Estimates from a network trained on simulations for real and hypothetical materials:

crystal  theory  remark  formation energy [eV/atom]
amorphous Fe46Ni25B29  ML-DFT (r2SCAN)  a learned potential made the glass  -0.04
glassy iron-cobalt-phosphorus (76 at.% Fe, 16 at.% Co and 8 at.% P)  ML-DFT (r2SCAN)  a learned potential made the glass  0.01